# Properties predicted by machine learning for materials that may not exist (not calculations)

- Nb12ZnGa3 in Pmmm, neutral Ga vacancy, Ga-rich: ML-r²SCAN defect formation energy 3.72 eV
- CuAl2O4 in Fd-3m, neutral O vacancy, O-rich: ML-r²SCAN defect formation energy 3.97 eV